Estimated by a model fitted to DFT

{"compound": "wurtzite GaN", "space_group": "P63mc", "system": "vacancy of Ga next to interstitial Li", "method": "surrogate HSE06 hybrid DFT", "association energy for V_{Ga}⁻¹ + Liᵢ⁺¹ → (V_{Ga}-Liᵢ)⁰ (positive means attraction) [eV]": 1.84}
{"compound": "monoclinic gallium sesquioxide", "system": "Al-Mo pair (AlGa–MoGa)", "method": "ML-predicted HSE06 hybrid DFT", "association energy for Al_{Ga}⁰ + Mo_{Ga}⁺² → (Al_{Ga}-Mo_{Ga})⁺² (positive means attraction) [eV]": -0.04}
{"compound": "α-Al2O3", "space_group": "R-3c", "system": "Ca on Al's site next to Cu on Al's site", "method": "ML-estimated HSE06 hybrid DFT", "association energy for Ca_{Al}⁰ + Cu_{Al}⁺¹ → (Ca_{Al}-Cu_{Al})⁺¹ (positive means attraction) [eV]": 0.86}
{"compound": "HfO2", "space_group": "Pca21", "system": "Na on Hf's site next to Ti on Hf's site", "method": "ML-HSE06 hybrid DFT", "association energy for Fermi level at the host's own trapped hole's level (positive means attraction) [eV]": 0.21}
{"compound": "zinc blende Si₀.₅Ge₀.₅", "space_group": "F-43m", "system": "complex formed by the Si vacancy and a vanadium interstitial defect, ordered alloy", "method": "estimated HSE06 hybrid DFT", "association energy for neutral pair from neutral constituents (positive means attraction) [eV]": 2.69}
{"compound": "zinc blende gallium monoarsenide", "space_group": "F-43m", "system": "Ge-vacancy pair (GeGa–VAs)", "method": "ML-predicted HSE06 hybrid DFT", "association energy for Ge_{Ga}⁺¹ + V_{As}⁻¹ → (Ge_{Ga}-V_{As})⁰ (positive means attraction) [eV]": 0.74}
{"compound": "rutile germanium(IV) oxide", "system": "N-Sc pair (NO–ScGe)", "method": "ML-predicted HSE06 hybrid DFT", "association energy for N_{O}⁺⁴ + Sc_{Ge}⁰ → (N_{O}-Sc_{Ge})⁺⁴ (positive means attraction) [eV]": 2.36}
{"compound": "diamond cubic elemental silicon", "system": "K-N pair (Kᵢ–Nᵢ)", "method": "estimated HSE06 hybrid DFT", "association energy for EF = Ev + Eg/2 (positive means attraction) [eV]": 0.91}
{"compound": "3C-SiC", "space_group": "F-43m", "system": "F on Si's site next to Zn on Si's site", "method": "ML-HSE06 hybrid DFT", "association energy for F_{Si}⁺¹ + Zn_{Si}⁻¹ → (F_{Si}-Zn_{Si})⁰ (positive means attraction) [eV]": 2}
{"compound": "ceria (ceric oxide)", "space_group": "Fm-3m", "system": "In-H pair (In_{Ce}–Hᵢ)", "method": "ML-HSE06 hybrid DFT", "association energy for In_{Ce}⁰ + Hᵢ⁺¹ → (In_{Ce}-Hᵢ)⁺¹ (positive means attraction) [eV]": 0.49}
{"compound": "zinc-blende AlAs", "space_group": "F-43m", "system": "B on Al's site next to interstitial H", "method": "estimated HSE06 hybrid DFT", "association energy for EF = Ev + Eg/2 (positive means attraction) [eV]": 0.53}
{"compound": "wurtzite aluminium nitride", "system": "Cl-P pair (ClN–PN)", "method": "ML-HSE06 hybrid DFT", "association energy for Cl_{N}⁰ + P_{N}⁰ → (Cl_{N}-P_{N})⁰ (positive means attraction) [eV]": 0.24}
{"compound": "CuAu-I ordered In₀.₅Ga₀.₅As", "space_group": "P-4m2", "system": "Mg-Na pair (MgIn–NaGa), ordered alloy", "method": "ML-predicted HSE06 hybrid DFT", "association energy for neutral pair from neutral constituents (positive means attraction) [eV]": 0.3}
{"compound": "antiferrodistortive strontium titanium trioxide", "system": "Zr-H pair (Zr_{Ti}–Hᵢ)", "method": "ML-HSE06 hybrid DFT", "association energy for Zr_{Ti}⁰ + Hᵢ⁺¹ → (Zr_{Ti}-Hᵢ)⁺¹ (positive means attraction) [eV]": -0.17}
{"compound": "zinc blende indium monophosphide", "system": "Se-Be pair (Se_{P}–Beᵢ)", "method": "ML-estimated HSE06 hybrid DFT", "association energy for Se_{P}⁺¹ + Beᵢ⁰ → (Se_{P}-Beᵢ)⁺¹ (positive means attraction) [eV]": 0.19}
{"compound": "monoclinic zirconium(IV) oxide", "space_group": "P2₁/c", "system": "Si-Zn pair (SiZr–ZnZr)", "method": "ML-estimated HSE06 hybrid DFT", "association energy for Si_{Zr}⁰ + Zn_{Zr}⁻² → (Si_{Zr}-Zn_{Zr})⁻² (positive means attraction) [eV]": 0.68}
{"compound": "h-BN", "space_group": "P63/mmc", "system": "Be on B's site next to interstitial Fe", "method": "ML-predicted HSE06 hybrid DFT", "association energy for p-type limit, EF = Ev (positive means attraction) [eV]": 2.55}
{"compound": "zincite (zinc monoxide)", "system": "Sn-Zn pair (Sn_{Zn}–Znᵢ)", "method": "ML-estimated HSE06 hybrid DFT", "association energy for Sn_{Zn}⁺¹ + Znᵢ⁺² + e⁻ → (Sn_{Zn}-Znᵢ)⁺² (positive means attraction) [eV]": 0.05}
{"compound": "ordered Hf₀.₅Zr₀.₅O₂", "space_group": "Pc", "system": "N-Re pair (NO–ReHf), ordered alloy", "method": "ML-HSE06 hybrid DFT", "association energy for neutral pair from neutral constituents (positive means attraction) [eV]": 2.51}
{"compound": "MgO (magnesium monoxide)", "space_group": "Fm-3m", "system": "Na-Cl pair (Na_{Mg}–Clᵢ)", "method": "surrogate HSE06 hybrid DFT", "association energy for neutral pair from neutral constituents (positive means attraction) [eV]": 3.7}
{"compound": "bixbyite diindium trioxide", "system": "Ca-Li pair (Ca_{In}–Liᵢ)", "method": "estimated HSE06 hybrid DFT", "association energy for Ca_{In}⁰ + Liᵢ⁺¹ → (Ca_{In}-Liᵢ)⁺¹ (positive means attraction) [eV]": 0.27}
{"compound": "alpha-tin(II) oxide", "system": "P-H pair (P_{Sn}–Hᵢ)", "method": "estimated HSE06 hybrid DFT", "association energy for P_{Sn}⁻¹ + Hᵢ⁺¹ → (P_{Sn}-Hᵢ)⁰ (positive means attraction) [eV]": 1.2}
{"compound": "cubic yttrium sesquioxide", "space_group": "Ia-3", "system": "B-Ba pair (BY–BaY)", "method": "ML-estimated HSE06 hybrid DFT", "association energy for B_{Y}⁻² + Ba_{Y}⁻¹ → (B_{Y}-Ba_{Y})⁻³ (positive means attraction) [eV]": 0}
{"compound": "ZrSiO₄ (zirconium(IV) silicate)", "space_group": "I4₁/amd", "system": "F-K pair (Fᵢ–Kᵢ)", "method": "ML-HSE06 hybrid DFT", "association energy for p-type limit, EF = Ev (positive means attraction) [eV]": -0.02}